A fitted model's guesses for known or invented materials (not calculations)

ML-r²SCAN+rVV10 predicts that a (210)-oriented RhB surface (space group Pm-3m, #221) has a work function of 4.92 eV.
ML-r²SCAN gives a (100)-oriented Mn₃Pd₄Ga surface (space group I4/mmm, #139) a work function of 4.45 eV.
ML-r²SCAN+rVV10 gives the (111) surface of LaPd3In4 (space group P4/mmm) a work function of 4.02 eV.
ML-r²SCAN predicts that a (001)-oriented CaYC₄ surface (space group I4₁/amd, #141) has a work function of 3.16 eV.